Machine-learning estimates, not calculations

α-quartz SiO2 in P3221, complex formed by beryllium on the silicon site and the chromium interstitial | ML-estimated HSE06 (remark: shallow levels aren't counted) | transition level above valence band (+1/0): 2.77 eV